Rough figures, taken from calculations and perturbed at random.

For the TiCu2Al/β-Ga2O3 (100) metal-semiconductor junction (remark: this method failed its lab check), we find the approximate r2SCAN with HSE06 band edges Φ_Bn to be about 0.5 eV.
For a system consisting of Vac_Ta-mediated Al_Ta diffusion in bcc elemental tantalum, the approximate r2SCAN formation energy of a vacancy is 2.97 eV.
For the GeBi2Te4/PtSe2 vdW heterojunction, the approximate r2SCAN+rVV10 with HSE06 band edges conduction-band offset (GeBi2Te4 minus PtSe2) is about -0.69 eV.
Result for an Ag (001) coating on MgGa2O4 (001), approximate r2SCAN+rVV10 with HSE06 band edges level, Φ_Bn: 1.13 eV.
